Machine-learning estimates, not calculations

Task: estimate the ML-r2SCAN+rVV10 result for the Cs (100)/TaMoN (001) interface.
Answer: interfacial work of separation 0.61 J/m^2

Task: estimate the ML-r2SCAN+rVV10 result for the PtIn2 (110)/MnF2 (110) interface (remark: this method failed a lab check: work of separation).
Answer: interfacial work of separation 0.63 J/m^2

Q: What does ML-r2SCAN+rVV10 give for Cmc21 MoP2(010) on P63/mmc Zr(10-11)?
A: The interfacial work of separation is 3.84 J/m^2.

Q: What does ML-r2SCAN+rVV10 give for the NbRu (101)/Rh (110) interface?
A: The interfacial work of separation is 5.18 J/m^2.

Q: What does ML-r2SCAN+rVV10 give for the CaWO4 (001)/hexagonal BN (0001) interface?
A: The interfacial work of separation is 0.34 J/m^2.

Task: estimate the ML-r2SCAN+rVV10 result for the CsCl (110)/BAs (110) interface.
Answer: interfacial work of separation 0.28 J/m^2

Task: estimate the ML-r2SCAN+rVV10 result for the Ru2Si (001)/ZrPtGe (001) interface.
Answer: interfacial work of separation 3.82 J/m^2

Q: What does ML-r2SCAN+rVV10 give for the ZrGe (001)/AgCuS (001) interface (remark: this method failed a lab check: work of separation)?
A: The interfacial work of separation is 1.98 J/m^2.

Task: estimate the ML-r2SCAN+rVV10 result for the TaN (11-20) (P-6m2)/CuInS2 (103) interface (remark: this method failed a lab check: work of separation).
Answer: interfacial work of separation 2.71 J/m^2

Q: What does ML-r2SCAN+rVV10 give for the HoS (100)/Cr5B3 (001) interface?
A: The interfacial work of separation is 3.06 J/m^2.

Task: estimate the ML-r2SCAN+rVV10 result for the Zn (10-10)/CuInO2 (01-12) interface (remark: this method failed a lab check: work of separation).
Answer: interfacial work of separation 0.95 J/m^2

Q: What does ML-r2SCAN+rVV10 give for P4132 Ta3Al2C(110) on Pm-3m CoGa(110)?
A: The interfacial work of separation is 3.68 J/m^2.